Rough figures, taken from calculations and perturbed at random.

Note on the (In(Ga) + As(Ga)) complex in gallium arsenide: transition level above valence band (+2/+1) with approximate hybrid DFT (HSE06) is about 0.35 eV.
The predicted lowest energy found relative to the nearest pair (charge -2, 3.98 Å apart) for the (P(S) + Nb(Mo)) complex in 2H-molybdenum disulfide, using approximate DFT (r2SCAN), is about -0.32 eV.
According to approximate DFT (r2SCAN), the upper bound on the migration barrier (in all three dimensions) for beryllium hopping between interstitial positions in bulk 2H-tungsten diselenide (P6₃/mmc, #194, doubly positive) equals about 2.5 eV.
Entry for Sn for Si in the film (site 7, with 7 Ti and 3 Si as neighbours) at a contact of amorphous Ti0.62Si0.38 on Si, sample 2: approximate r2SCAN (VASP, relaxed, spin orbit: False) segregation energy from the bulk = 1.02 eV.
With exchange and correlation described by approximate hybrid DFT (HSE06), the transition level above valence band (+1/0) for the (C(As) + As(Ga)) complex in gallium arsenide is about 1.2 eV.
The migration barrier (along [0 1 0]) obtained with approximate DFT (r2SCAN) for the nitrogen–vacancy pair moving on the oxygen sublattice in θ-alumina (C2/m, #12, singly negative) (remark: At the highest saddle the closed shell isn't the lowest electronic state) is about 5.03 eV.
For a film of rhombohedral GeTe (112̄0) on cubic BN (100), the conduction offset (film less substrate) expected from approximate r2SCAN+rVV10 with HSE06 band edges is about -1.61 eV.
The activation energy of diffusion obtained with approximate DFT (r2SCAN) for the zinc–vacancy pair moving on the platinum sublattice in platinum is 1.6 eV.
The migration barrier (within the (0 0 1) plane) obtained with approximate DFT (r2SCAN) for Au migration by the interstitial mechanism in MoS2 (P63/mmc, bulk 2H, charge +1) (remark: r2SCAN's barrier changed by -0.11 eV from the smaller supercell to the larger, so it may not be converged in the cell's size) is about 0.64 eV.
Note on the (P(N) + Ca(Ga)) complex in gallium nitride (remark: Ca_Ga–P_N can rearrange into a lower defect): binding energy (positive if they attract) (between neutral defects) with approximate hybrid DFT (HSE06) is about 0.56 eV.
In this work, the shift of the electron barrier for P substituting for Si in atomic layer 1 (site 2, coordinated by 2 Ti, 2 Ge and 2 Si) in sample 4 of an amorphous Ti₀.₃₃(Si,Ge)0.67 contact on Si₀.₅Ge₀.₅ at the approximate r2SCAN (VASP, relaxed) level is about -0.02 eV.
In this work, the partition energy (inside In0.5Ga0.5As less inside InP) for Se in place of As or P at the interface of In0.5Ga0.5As on InP(001) (1.43×10¹⁴ per cm²) at the approximate hybrid DFT (HSE06) level is about -0.05 eV.
Estimated migration barrier (along [0 0 1]) for boron hopping between interstitial positions in rutile titanium dioxide (P4₂/mnm, #136, triply positive) (approximate DFT (r2SCAN)): about 0.32 eV.
[approximate hybrid DFT (HSE06)] The binding energy (positive if they attract) (Fermi level at the host's own trapped hole's level) for the (V(O) + V(O)) complex in monoclinic zirconia is -1.0 eV.
With approximate DFT (r2SCAN), the segregation energy (from the interior of GaAs) for Se substituting for As at the AlAs/GaAs(001) heterointerface (0.78 x 10^14 cm^-2) is 0.0 eV.
The lowest energy found relative to the nearest pair (charge 0, 3.81 Å apart) that approximate DFT (r2SCAN) assigns to the (Ga(Sn) + F(O)) complex in rutile tin dioxide (P4₂/mnm, #136) is about 0.60 eV.
Next is the (V(Zn) + Sn(Ga)) complex in IGZO (P2/m, #10, alloy with ordered site occupancy), where approximate hybrid DFT (HSE06) puts the metastable transition level below conduction band (+1/0) at 1.91 eV.
If you need the partition energy (inside Al0.25Ga0.75N less inside GaN) for the Mg-for-Al or Mg-for-Ga substitution at the heterointerface of Al₀.₂₅Ga₀.₇₅N on (0001)-oriented GaN (2.85 x 10^14 cm^-2), approximate DFT (r2SCAN) gives about 0.00 eV.
